Output of a DFT surrogate for known or invented materials.

When the (103) surface of Cs2Ca2GaRe2Br13 [P4mm] is calculated with ML-r²SCAN+rVV10, the E_surf is 0.20 J/m2. We ran ML-r2SCAN on LiTi9MoSe13Br7 [P4/mmm] and found that its shear modulus is 22.7 GPa. When Al4Ge3SiSe4 [No. 166] is calculated with ML-HSE06, the estimated band gap is 1.33 eV. When Au migration by the vacancy mechanism in BaYAuSe3 [Imm2] (charge: 1, path: the easiest) is calculated with ML-HSE06 on a learned potential's paths, the migration energy ΔE_m is 0.88 eV. We ran an ML model of a learned potential on amorphous silicon-arsenic-antimony (48 at.% Si, 39 at.% As and 13 at.% Sb) and found that its ρ_mass is 4.19 g/cm³. When amorphous Pb60Ge20Sc10Zr10 oxide is calculated with ML-r2SCAN (remark: a learned potential made the glass), the static relative permittivity is 18.6. We ran ML-r²SCAN+rVV10 on Mg3GeTe4 [No. 6] (remark: without LO-TO splitting) and found that its maximum zone-center phonon frequency (no LO-TO splitting) is 274 1/cm. We ran ML-r2SCAN on HgY6Na6Ge17 [No. 215] and found that its plasma frequency is 1.84 eV. We ran ML-HSE06 on LaNaK2F6 [No. 225] and found that its electronic dielectric constant is 1.96. We ran ML-r²SCAN+rVV10 on Ga3In3As2P4 (110) [No. 122] and found that its E_surf is 0.87 J/m2. We ran ML-r2SCAN on IrRhTa2Ge2 (31-3) [No. 6] and found that its E_surf is 2.40 J/m2. When yttrium borate [No. 62] is calculated with ML-HSE06, the electronic dielectric constant is 3.22. We ran ML-r²SCAN+rVV10 on amorphous Hf52Ca29La19 oxide (remark: a learned potential made the glass) and found that its Young modulus is 104 GPa. When ZnLaAsO [No. 129] is calculated with ML-r²SCAN, without spin-orbit coupling, averaged at 300 K, over all directions, the average hole effective mass is 0.46 m0. When R-3m GeSb2Te4(0001) on P21/c MoO2(010) is calculated with ML-r²SCAN+rVV10 (remark: this method failed a lab check), the work of separation W_sep is 0.28 J/m2. We ran ML-r²SCAN with HSE06 band edges on a La vacancy in AgYLa2S5 [No. 36] (remark: further charges may be stable) and found that its acceptor ionization energy (-/0) is 0.19 eV.